A fitted model's guesses for materials that may not exist (not simulated directly).

compound & symmetry & functional & remark & highest optical phonon frequency at Γ [cm⁻¹] \\
\hline
Si$_3$Te$_4$ & P4/n & ML-r2SCAN+rVV10 & without LO-TO splitting & 459 \\
strontium zinc fluoride (SrZnF$_4$) & P2$_1$/c & ML-r²SCAN & without LO-TO splitting & 487 \\
GeB$_2$O$_5$ & C2 & ML-r2SCANh & without LO-TO splitting & 1353 \\
LiNiAlBr6 & R3 & ML-r²SCAN & without LO-TO splitting & 355 \\
BaAuSi3 & I4mm & ML-r²SCAN & without LO-TO splitting & 324 \\
RhZr2 & Fddd & ML-r²SCAN & without LO-TO splitting & 216 \\
NiP2O6 & P-1 & ML-PBEsol+U & without LO-TO splitting & 1256 \\
Lu$_3$AlBiB$_5$O$_{15}$ & R$\bar{3}$m & ML-r²SCAN & without LO-TO splitting & 1309 \\
zinc tin fluoride (Zn$_2$SnF$_8$) & C2/m & ML-r²SCAN & without LO-TO splitting & 605 \\
S$_2$GaSnAs & P2$_1$/m & ML-r2SCAN+rVV10 & without LO-TO splitting & 354 \\
Cd$_3$B$_2$Ge$_3$O$_{12}$ & Ia$\bar{3}$d & ML-r²SCAN & without LO-TO splitting & 1008 \\
Sr$_2$Ca$_2$P$_2$O & I4/mmm & ML-r2SCAN+rVV10 & without LO-TO splitting & 412 \\
gadolinium silver ruthenium oxide (GdAg$_3$Ru$_2$O$_6$) & C2/m & ML-r²SCAN & without LO-TO splitting & 635 \\
potassium rubidium molybdenum chloride (K$_2$Rb$_4$Mo$_3$Cl$_{18}$) & P2$_1$/c & ML-r2SCAN+U+rVV10 & without LO-TO splitting & 366 \\
cubic titanium pyrophosphate & Pa$\bar{3}$ & ML-r2SCAN+U+rVV10 & without LO-TO splitting & 1284 \\
La$_8$Gd$_2$MgPdO$_{17}$ & P$\bar{3}$ & ML-r²SCAN & without LO-TO splitting & 589 \\